Surrogate-model predictions for possibly hypothetical materials.

ML-r²SCAN run on Sr8AuN2 in No. 12 finished: resistivity ρ at 300 K = 36 micro-ohm cm
ML-GGA-PBEsol run on PrMo2Ti2C in No. 123 finished: resistivity ρ at 300 K = 38 micro-ohm cm
ML-r²SCAN run on YNiP2 in No. 62 finished: resistivity ρ at 300 K = 48 micro-ohm cm
ML-r²SCAN run on Sc4ZnAl3 in No. 164 finished: resistivity ρ at 300 K = 33 micro-ohm cm
ML-r²SCAN run on MnAg4Pt2Se7S in I4/mmm finished: resistivity ρ at 300 K = 78 micro-ohm cm
ML-r²SCAN run on MgRh7 in No. 225 finished: resistivity ρ at 300 K = 8 micro-ohm cm
ML-r²SCAN run on tin (Sn) in No. 194 finished: resistivity ρ at 300 K = 14 micro-ohm cm
ML-r²SCAN run on Sc3MgAg4 in R-3m finished: resistivity ρ at 300 K = 30 micro-ohm cm
ML-r²SCAN run on Rh3B4 in No. 71 finished: resistivity ρ at 300 K = 23 micro-ohm cm
ML-r²SCAN run on HoPd4Ag5 in No. 166 finished: resistivity ρ at 300 K = 8 micro-ohm cm
ML-GGA-PBEsol run on La3Al3Si2 in No. 156 finished: resistivity ρ at 300 K = 66 micro-ohm cm
ML-PBEsol + spin-orbit coupling run on ThRuSi3 in No. 107 finished: resistivity ρ at 300 K = 29 micro-ohm cm
ML-PBEsol + spin-orbit coupling run on NiAg7 in No. 225 finished: resistivity ρ at 300 K = 3.5 micro-ohm cm
ML-GGA-PBEsol run on ScTa4Al4 in No. 87 finished: resistivity ρ at 300 K = 43 micro-ohm cm
ML-r²SCAN run on Zr2ZnN in No. 194 finished: resistivity ρ at 300 K = 57 micro-ohm cm
ML-r²SCAN run on ScNb3PtC24 in No. 59 finished: resistivity ρ at 300 K = 21 micro-ohm cm